Surrogate-model predictions (not calculations)

Compound  Space group  Functional  Resistivity × MFP along the best axis [×10⁻¹⁶ Ω m²]
Mg3Al4Ge2  P-62m  ML-r2SCAN  11.5